Estimates for ideal, clean interfaces

[ML-r2SCAN+rVV10] orthorhombic Pd3S(110)/bct In(001): work of separation = 2.65 J/m²
[ML-r2SCAN+rVV10] cubic LaRu2(110)/orthorhombic YFeO3(001) (remark: this method failed a lab check: work of separation): work of separation = 2.63 J/m²
[ML-r2SCAN+rVV10] Pm-3m TiIr3(110) on Pm-3m VRh3(100): work of separation = 5.54 J/m²
[ML-r2SCAN+rVV10] cubic LuPd(110)/cubic HfC(100): work of separation = 2.34 J/m²
[ML-r2SCAN+rVV10] tetragonal Co2B(211)/hexagonal GaS(0001) (remark: this method failed a lab check: work of separation): work of separation = 0.49 J/m²
[ML-r2SCAN+rVV10] Pbam Ru5Si3(010) on Pm-3m TmIn3(111): work of separation = 2.83 J/m²
[ML-r2SCAN+rVV10] cubic KMgF3(110)/orthorhombic perovskite NdRhO3(100): work of separation = 1.89 J/m²
[ML-r2SCAN+rVV10] L12 TmIn3(100)/hexagonal Dy(0001): work of separation = 2.31 J/m²
[ML-r2SCAN+rVV10] TiSi2(010) (C49 structure)–Sr(001) interface (remark: this method has passed no lab check, and failed one on pairs that react): work of separation = 1.67 J/m²
[ML-r2SCAN+rVV10] tetragonal NbAs(101)/hexagonal YSi2(10-11): work of separation = 2.02 J/m²
[ML-r2SCAN+rVV10] N-terminated Ta2N(0001) (ε-Fe2N structure)–Sr(001) interface (remark: this method has passed no lab check, and failed one on pairs that react): work of separation = 1.84 J/m²
[ML-r2SCAN+rVV10] body-centered cubic Na(100)/tetragonal WO3(001) (remark: this method failed a lab check: work of separation): work of separation = 2.04 J/m²
[ML-r2SCAN+rVV10] hexagonal Mo2GaC(0001)/orthorhombic ZnSb(001) (remark: this method failed a lab check: work of separation): work of separation = 2.75 J/m²
[ML-r2SCAN+rVV10] cubic Ca(111)/rhombohedral MoB2(10-11): work of separation = 3.11 J/m²
[ML-r2SCAN+rVV10] face-centered cubic Rh(100)/orthorhombic Pb2OClF(010) (remark: this method failed a lab check: work of separation): work of separation = 1.02 J/m²
[ML-r2SCAN+rVV10] I4/mcm Cr5B3(101) on P-4m2 Ga2AsP(100) [zincblende (110)] (remark: this method failed a lab check: work of separation): work of separation = 2.92 J/m²
[ML-r2SCAN+rVV10] face-centered cubic Pt(110)/tetragonal TiAl3(001): work of separation = 5.52 J/m²
[ML-r2SCAN+rVV10] tetragonal TaTe4(110)/monoclinic MgV2O6(10-1) (remark: this method failed a lab check: work of separation): work of separation = 0.34 J/m²
[ML-r2SCAN+rVV10] cubic ZrRh3(100)/rhombohedral KErTe2(0001) (remark: this method failed a lab check: work of separation): work of separation = 0.51 J/m²
[ML-r2SCAN+rVV10] tetragonal Ca2ZnN2(001)/tetragonal AlInP2(001) [zincblende (100)]: work of separation = 1.03 J/m²
[ML-r2SCAN+rVV10] B2 SmRh(110)/rhombohedral CdCN2(11-20) (remark: this method failed a lab check: work of separation): work of separation = 1.84 J/m²
[ML-r2SCAN+rVV10] Fm-3m LaSb(100) on R-3m BaNiF6(11-20) (remark: this method failed a lab check: work of separation): work of separation = 2.7 J/m²
[ML-r2SCAN+rVV10] orthorhombic ScGe(001)/cubic LaRh2(110): work of separation = 3.28 J/m²
[ML-r2SCAN+rVV10] tetragonal Ba4Sb2O(001)/tetragonal Sr4As2O(001): work of separation = 0.59 J/m²
[ML-r2SCAN+rVV10] Cu3Au-type NbIr3(110)/B1 CdO(100) (remark: this method failed a lab check: work of separation): work of separation = 2.29 J/m²
[ML-r2SCAN+rVV10] Fd-3m LiZn(110) on P63/mmc Co(0001): work of separation = 3.09 J/m²
[ML-r2SCAN+rVV10] face-centered cubic Pt(110)/B2 NdCd(110): work of separation = 4.64 J/m²
[ML-r2SCAN+rVV10] body-centered cubic Ta(100)/cubic Mg2Si(111) (remark: this method failed a lab check: work of separation): work of separation = 2.31 J/m²
[ML-r2SCAN+rVV10] Immm K2PtS2(001) on I-43d Bi4Ge3O12(110): work of separation = 0.92 J/m²
[ML-r2SCAN+rVV10] full-Heusler Co2FeAl(111)/orthorhombic Sr2PdO3(001) (remark: this method failed a lab check: work of separation): work of separation = 1.45 J/m²
[ML-r2SCAN+rVV10] tetragonal MgF2(110)/orthorhombic InGaN2(010) [wurtzite (10-10)]: work of separation = 0.59 J/m²
[ML-r2SCAN+rVV10] cubic TmMg(110)/hexagonal ScB2(10-11): work of separation = 2.75 J/m²